Estimated by a model fitted to DFT

compound, space group, system, functional, remark, result
Si, -, complex of a native Si interstitial and vanadium at an interstitial site, surrogate HSE06, shallow levels aren't counted, transition level above valence band (+1/0) 0.78 eV
wurtzite AlN, -, Fe on the Al sublattice next to the Ge_Al substitutional defect, ML-estimated HSE06, shallow levels aren't counted, transition level above valence band (+1/0) 2.77 eV
m-ZrO2, -, S_O substitutional defect immediately neighbouring Ba at a site normally held by Zr, surrogate HSE06, shallow levels aren't counted, transition level above valence band (0/-2) 2.55 eV
monoclinic HfO2, P21/c, Sn at a Hf site beside C substituting for Hf, ML-estimated HSE06, shallow levels aren't counted, ε(-2/-4) above the valence band maximum 4.63 eV
α-quartz SiO2, P3221, Mg on Si's site next to Sr on Si's site, ML-HSE06, shallow levels aren't counted, 0/-1 ionization level above the VBM 3.05 eV
rutile GeO2, P42/mnm, As at a site normally held by Ge immediately neighbouring Mg at a site normally held by Ge, ML-HSE06, shallow levels aren't counted, transition level for 0/-1 relative to the VBM 0.85 eV
3C-SiC, -, K_i defect paired with Cl at a site normally held by C at nearest-neighbour distance, estimated HSE06, shallow levels aren't counted, transition level above valence band (+1/0) 2.05 eV
diamond-cubic Ge, Fd-3m, nearest-neighbour pair of In occupying one Ge site and a single Mg atom replacing Ge, surrogate HSE06, shallow levels aren't counted, -1/-2 charge-state transition energy above the VBM 0.34 eV
beta-Ga2O3, C2/m, substitutional Mg on the Ga site and Cd occupying one Ga site side by side, surrogate HSE06, shallow levels aren't counted, -1/-2 level relative to the VBM 1.51 eV
"Hf0.5Zr0.5O2 in hafnia's polar orthorhombic form, with Hf and Zr in alternate (001) planes", -, single Al atom replacing Hf paired with the F_i defect at nearest-neighbour distance, ML-estimated HSE06, shallow levels aren't counted, location of ε(0/-2) above the valence band edge 1.77 eV